- Ti5S4N [Immm]: ML-r2SCAN ħω_p 3.62 eV
- tetragonal Sm₂NiPdCu₂Al₂ [P4̄m2, no. 115]: ML-r2SCAN ħω_p 4.44 eV
- hexagonal Mg-Cu-Bi compound MgCuBi [P6₃mc, no. 186]: ML-r2SCAN ħω_p 2.92 eV
- NpAu2Se2 [I4/mmm]: ML-r2SCAN ħω_p 2.24 eV